| crystal | symmetry | case | method | remark | result |
|---|---|---|---|---|---|
| cubic W₃Pd(211) slab | Pm3̄n | - | ML-r2SCAN | - | surface energy 3.0 J/m2 |
| orthorhombic Sr₂Pd₂ZnGa | Ibam | neutral zinc vacancy, Zn-rich | ML-r2SCAN | - | defect formation energy 1.0 eV |
| tetragonal Ta₂Si(101) on top of cubic BAs(111)B, fit 2 | - | - | ML-r²SCAN+rVV10 | this method failed a lab check | work of separation 3.2 J/m² |
| junction between In₀.₃₇₅Al₀.₆₂₅P₀.₉₃₇₅Sb₀.₀₆₂₅ and ZnSe₁₋ₓTeₓ (x = 0.3125), strained to InP (001) | - | - | ML-HSE06 + spin-orbit coupling | this method failed a lab check | hole barrier from the first layer into the second 0.1 eV |